# Predictions of a model fitted to DFT for materials that may not exist (not calculations)

We ran ML-HSE06+SOC on In0.625Ga0.375As0.875P0.125/InP0.25As0.75, coherently strained to (001)-oriented In0.75Al0.25As (remark: this method failed a lab check) and found that its CBM of the second layer relative to the first layer is 0.00 eV. When an YRh5/CdS (10-10) Schottky contact is calculated with ML-r2SCAN meta-GGA, the γ_int is -0.57 J m⁻².